# Neural-network predictions (not simulated directly)

Sr5Sn3 [P63/mcm] by ML-r²SCAN+rVV10 → bulk modulus 29 GPa